{"formula": "La2Ni6GaAl intermetallic", "sg": "#119", "xc": "ML-DFT-r2SCAN", "imaginary part of the dielectric function at 633 nm": 21}
{"formula": "CoY4Se2S", "sg": "#10", "xc": "ML-DFT-r2SCAN", "imaginary part of the dielectric function at 633 nm": 8}
{"formula": "RhPt4Au3", "sg": "P4/mmm", "xc": "ML-DFT-r2SCAN", "imaginary part of the dielectric function at 633 nm": 21}
{"formula": "calcium zinc antimonide CaZn8Sb4", "sg": "#221", "xc": "ML-DFT-r2SCAN", "imaginary part of the dielectric function at 633 nm": 24}
{"formula": "Mg2IrOs", "sg": "Cmcm", "xc": "ML-DFT-r2SCAN", "imaginary part of the dielectric function at 633 nm": 23}
{"formula": "Cu6ZnSn intermetallic", "sg": "#141", "xc": "ML-DFT-r2SCAN", "imaginary part of the dielectric function at 633 nm": 5}
{"formula": "iron digermanide", "sg": "#225", "xc": "ML-DFT-r2SCAN", "imaginary part of the dielectric function at 633 nm": 23}
{"formula": "Ce2AgSn", "sg": "P21/m", "xc": "ML-DFT-r2SCAN", "imaginary part of the dielectric function at 633 nm": 15}
{"formula": "Y5Pt3 intermetallic", "sg": "#193", "xc": "ML-DFT-r2SCAN", "imaginary part of the dielectric function at 633 nm": 18}
{"formula": "Rh5AgGa4 intermetallic", "sg": "#123", "xc": "ML-DFT-r2SCAN", "imaginary part of the dielectric function at 633 nm": 18}
{"formula": "Sc3Cu2Sn7 intermetallic", "sg": "#166", "xc": "ML-DFT-r2SCAN", "imaginary part of the dielectric function at 633 nm": 28}
{"formula": "Sn3Ni2CuZn3 intermetallic", "sg": "#189", "xc": "ML-DFT-r2SCAN", "imaginary part of the dielectric function at 633 nm": 28}
{"formula": "SnZnAl5TaTh2", "sg": "#12", "xc": "ML-DFT-r2SCAN", "imaginary part of the dielectric function at 633 nm": 27}
{"formula": "La23Sb5P2Se16", "sg": "#139", "xc": "ML-r2SCAN+rVV10", "imaginary part of the dielectric function at 633 nm": 3}
{"formula": "VMnCo4Sn2 intermetallic", "sg": "#166", "xc": "ML-DFT-r2SCAN", "imaginary part of the dielectric function at 633 nm": 26}
{"formula": "CaIn6Bi2", "sg": "P1", "xc": "ML-r2SCAN+rVV10", "imaginary part of the dielectric function at 633 nm": 27}
{"formula": "PtZn3 intermetallic", "sg": "#59", "xc": "ML-DFT-r2SCAN", "imaginary part of the dielectric function at 633 nm": 14}
{"formula": "Zr2TiCo3 intermetallic", "sg": "#194", "xc": "ML-DFT-r2SCAN", "imaginary part of the dielectric function at 633 nm": 32}
{"formula": "Ba2PtAg3Au4", "sg": "Cmcm", "xc": "ML-DFT-r2SCAN", "imaginary part of the dielectric function at 633 nm": 15}
{"formula": "Au5Pd4Bi3SnTi4", "sg": "#8", "xc": "ML-DFT-r2SCAN", "imaginary part of the dielectric function at 633 nm": 25}
{"formula": "Pd4Cu9Cr2MnMg8", "sg": "#156", "xc": "ML-DFT-r2SCAN", "imaginary part of the dielectric function at 633 nm": 14}
{"formula": "lutetium silver germanide LuAgGe", "sg": "#189", "xc": "ML-DFT-r2SCAN", "imaginary part of the dielectric function at 633 nm": 18}
{"formula": "AlRhB4", "sg": "Pbam", "xc": "ML-DFT-r2SCAN", "imaginary part of the dielectric function at 633 nm": 14}
{"formula": "NbAlFe2Co2Ag", "sg": "P4mm", "xc": "ML-DFT-r2SCAN", "imaginary part of the dielectric function at 633 nm": 25}